Estimates, from a fitted model

Columns: ML-estimated formation enthalpy [eV/at.]; ML-estimated volume per atom [Å³]; ML-estimated bulk modulus K [GPa]; ML-estimated melting point [K]
Ni$_3$Pt$_5$, -0.08 13.63 240 1700
SmI$_3$O$_{12}$, -0.78 15.07 47 770
Gd$_{26}$S$_{10}$O$_{69}$ (P$\bar{1}$, no. 2), -3.16 12.74 120 2000
GeSb$_2$O$_5$, -1.64 15.25 38 1100
germanium(II) chloride, -0.91 26.0 19 420
Cr$_2$Ni$_9$Sb$_8$, -0.24 16.63 120 1300
CeFe2Si10, -0.34 14.82 130 1400
dihydrogen selenide, -0.06 17.22 7.9 300
CsPb2Cl3Br2 (I4/mcm), -1.42 31.5 16 730
MgAs2, -0.41 23.9 41 1000
YbTe$_3$, -0.92 29.6 42 1200
CsSnF$_5$, -2.88 17.78 19 830
GdO$_{0.9408}$Zn$_{0.0192}$, -3.10 15.06 150 2700
SrGeF6, -3.33 13.19 30 890
Sc$_6$Cd$_2$S$_{11}$, -1.86 21.7 80 1800
potassium sulphite, -1.95 17.27 27 950
La2EuP6Se9S4, -0.89 25.0 35 990
ZrWO$_5$, -2.83 16.51 79 1900
PdAgF$_5$, -1.32 14.09 31 650
PdPb, -0.36 20.9 90 960
AgAl(SiO$_3$)$_2$, -2.78 11.01 130 1400
NaIF$_4$, -1.95 15.85 23 500
Rb$_5$InTe$_4$, -1.07 43.5 14 1000
Mn$_3$Zr$_5$ (Cmmm, no. 65), -0.15 18.83 100 1500